Rough figures, taken from calculations and perturbed at random

- monoclinic Ga₂O₃, Ca dopant on a Ga site complexed with a Fe dopant on a Ga site: approximate hybrid DFT (HSE06) complex binding energy (EF at the CBM, energy released on pairing) -0.39 eV
- A-La₂O₃, Hf dopant on a La site: approximate hybrid DFT (HSE06) (+/-) charge transition level above the VBM 4.57 eV
- ordered Hf₀.₅Zr₀.₅O₂ (space group Pc), W dopant on a Hf site complexed with an Y dopant on a Zr site, an ordered alloy: approximate hybrid DFT (HSE06) complex binding energy (W_Hf× + Y_Zr′ ⇌ (W_Hf-Y_Zr)′, energy released on pairing) 0.03 eV
- ferroelectric orthorhombic HfO₂, Si dopant on a Hf site complexed with a Ta dopant on a Hf site: approximate hybrid DFT (HSE06) complex binding energy (Si_Hf′′ + Ta_Hf× ⇌ (Si_Hf-Ta_Hf)′′, energy released on pairing) 0.74 eV
- β-Si3N4 (space group P63/m), Ge on Si's site next to a vacancy of N: approximate hybrid DFT (HSE06) complex binding energy (Ge_Si′′ + V_N′ ⇌ (Ge_Si-V_N)′′′, energy released on pairing) 0.85 eV
- C (space group Fd-3m), N on C's site next to S on C's site: approximate hybrid DFT (HSE06) complex binding energy (N_C× + S_C• ⇌ (N_C-S_C)•, energy released on pairing) 3.02 eV
- monoclinic O₂Zr (space group P2₁/c), Nb dopant on a Zr site complexed with an interstitial H atom: approximate hybrid DFT (HSE06) (-/2-) charge transition level above the VBM 4.93 eV
- wurtzite BeO, Li dopant on a Be site complexed with a Be monovacancy: approximate hybrid DFT (HSE06) (remark: Li_Be–v_Be can rearrange into a lower defect) complex binding energy (Li_Be′ + V_Be• ⇌ (Li_Be-V_Be)×, energy released on pairing) 0.6 eV
- alpha-Al2O3 (space group R-3c), Ge on Al's site next to Zr on Al's site: approximate hybrid DFT (HSE06) complex binding energy (neutral defects, energy released on pairing) 2.39 eV
- tungstenite (S₂W) (space group P6₃/mmc), Cl dopant on a S site complexed with a W monovacancy: approximate hybrid DFT (HSE06) acceptor ionization energy (0/-) 0.4 eV
- HfSiO4 (space group I41/amd), Zr migration by the interstitial mechanism, zircon-type, charge +2: approximate DFT (r2SCAN) migration barrier along [0 0 1] 0.3 eV
- w-AlN, Si dopant on an Al site complexed with a Ti dopant on an Al site: approximate hybrid DFT (HSE06) complex binding energy (Si_Al• + Ti_Al• ⇌ (Si_Al-Ti_Al)••, energy released on pairing) -0.42 eV